Surrogate-model predictions

| crystal | theory | remark | interfacial work of separation [J/m^2] |
|---|---|---|---|
| orthorhombic CaZrO₃(001) covered by double perovskite Ca₃WO₆(001) | surrogate r²SCAN+rVV10 | - | 1.59 |
| P63/mmc Be(0001) on I4/mmm TaNi2(001) | surrogate r²SCAN+rVV10 | - | 4.18 |
| cubic TiW(110) [bcc (110)] covered by hexagonal Zr₅Si₃(101̄0) | surrogate r²SCAN+rVV10 | - | 4.66 |
| Os(0001)–Ti-terminated Ti₂SnC(0001) interface | surrogate r²SCAN+rVV10 | this method has passed no lab check, and failed one on pairs that react | 5.74 |
| orthorhombic CaZrO₃(010) covered by tetragonal AlInP₂(001) [zincblende (100)] | surrogate r²SCAN+rVV10 | - | 1.29 |
| tetragonal CaMoO₄(001) covered by HfO₂(010) [Pbca] | surrogate r²SCAN+rVV10 | - | 1.97 |
| AgMg(110)–TiN(001) interface | surrogate r²SCAN+rVV10 | this method has passed no lab check, and failed one on pairs that react | 1.17 |
| MAX-phase Ti₂AlN(0001) covered by B2 YAg(110) | surrogate r²SCAN+rVV10 | - | 3 |
| Ru(0001)–Li₃PO₄(010) interface | surrogate r²SCAN+rVV10 | this method failed a lab check: a work of adhesion's change between two substrates | 0.84 |
| cubic PdCu₃(100) covered by C49 ZrSi₂(001) | surrogate r²SCAN+rVV10 | - | 3.3 |
| C2/m CuAl(001) on F-43m LiAlSi(110) | surrogate r²SCAN+rVV10 | this method failed a lab check: work of separation | 2.12 |
| cubic Y₂Ti₂O₇(110) covered by tetragonal PtS(101) | surrogate r²SCAN+rVV10 | - | 0.69 |